Estimates for ideal, clean interfaces

We ran ML-predicted r²SCAN+rVV10 on the Ru7B3(11-20) [P63mc]/Nb(110) [Im-3m] interface and found that its ideal work of separation is 5.9 J m-2.
When the WSi2(110)/Cd(0001) interface is calculated with ML-predicted r²SCAN+rVV10 (remark: this method has passed no lab check, and failed one on pairs that react), the ideal work of separation is 1.54 J m-2.
When Fm-3m Ir(100) on Pm-3m TbMg(110) is calculated with ML-predicted r²SCAN+rVV10, the ideal work of separation is 4.58 J m-2.
When the Re(0001) [P63/mmc]/CuAl2(101) [I4/mcm] interface is calculated with ML-predicted r²SCAN+rVV10, the ideal work of separation is 3.96 J m-2.
When the YMg(111) [Pm-3m]/InSe(0001) [P63/mmc] interface is calculated with ML-predicted r²SCAN+rVV10 (remark: this method failed a lab check: work of separation), the ideal work of separation is 2.26 J m-2.
We ran ML-predicted r²SCAN+rVV10 on the HfSi(110) [Pnma]/Ca3BN3(110) [P4/mmm] interface (remark: this method failed a lab check: work of separation) and found that its ideal work of separation is 1.88 J m-2.
When I4/mmm HfH2(101) on R-3m CaCN2(11-20) is calculated with ML-predicted r²SCAN+rVV10 (remark: this method failed a lab check: work of separation), the ideal work of separation is 0.83 J m-2.
We ran ML-predicted r²SCAN+rVV10 on the Ir(111) [Fm-3m]/TiAl(110) [P4/mmm] interface and found that its ideal work of separation is 5.31 J m-2.
We ran ML-predicted r²SCAN+rVV10 on Pm-3m VTc(111) on Fm-3m Yb(110) and found that its ideal work of separation is 2.73 J m-2.
We ran ML-predicted r²SCAN+rVV10 on the NdAlO3(01-12) [R-3c]/BeTe(110) [F-43m] interface and found that its ideal work of separation is 0.76 J m-2.
We ran ML-predicted r²SCAN+rVV10 on the PtGe2(010) [Pnnm]/TaP(001) [I41md] interface and found that its ideal work of separation is 3.46 J m-2.
When the HoHg(110) [Pm-3m]/TbTe(100) [Fm-3m] interface is calculated with ML-predicted r²SCAN+rVV10, the ideal work of separation is 1.35 J m-2.
We ran ML-predicted r²SCAN+rVV10 on the YRh2(110) [Fd-3m]/TaC(100) [Fm-3m] interface and found that its ideal work of separation is 2.98 J m-2.
We ran ML-predicted r²SCAN+rVV10 on the Dy(0001) [P63/mmc]/CaAgP(0001) [P-62m] interface (remark: this method failed a lab check: work of separation) and found that its ideal work of separation is 1.89 J m-2.
When the Ta2Ni(110) [I4/mcm]/BeO(11-20) [P63mc] interface is calculated with ML-predicted r²SCAN+rVV10 (remark: this method failed a lab check: work of separation), the ideal work of separation is 1.62 J m-2.
We ran ML-predicted r²SCAN+rVV10 on the ZnSe(110) [F-43m]/SrCu2O2(100) [I41/amd] interface and found that its ideal work of separation is 0.55 J m-2.
When the YAg(110) [Pm-3m]/CaGeN2(110) [I-42d] interface is calculated with ML-predicted r²SCAN+rVV10 (remark: this method failed a lab check: work of separation), the ideal work of separation is 2.07 J m-2.
When P4/nmm Bi2OS2(001) on R-3m RbLuSe2(11-20) is calculated with ML-predicted r²SCAN+rVV10, the ideal work of separation is 0.47 J m-2.
We ran ML-predicted r²SCAN+rVV10 on P-421c Pd4S(110) on I4/m Nb5Te4(110) and found that its ideal work of separation is 2.21 J m-2.
We ran ML-predicted r²SCAN+rVV10 on the K2O(110) [Fm-3m]/ZrS3(001) [P21/m] interface and found that its ideal work of separation is 0.48 J m-2.
When the Co2MnGa(111) [Fm-3m]/Na3Sb(10-10) [P63/mmc] interface is calculated with ML-predicted r²SCAN+rVV10 (remark: this method failed a lab check: work of separation), the ideal work of separation is 1.33 J m-2.
When the Al(111) [Fm-3m]/Cu6Sn5(100) [C2/c] interface is calculated with ML-predicted r²SCAN+rVV10, the ideal work of separation is 1.61 J m-2.
We ran ML-predicted r²SCAN+rVV10 on the GaPO4(01−12)/Ta(110) interface (remark: this method failed a lab check: a work of adhesion's change between two substrates) and found that its ideal work of separation is 2.31 J m-2.
When P212121 ZnO2H2(001) on P-43m Cu3NbS4(100) is calculated with ML-predicted r²SCAN+rVV10, the ideal work of separation is 0.63 J m-2.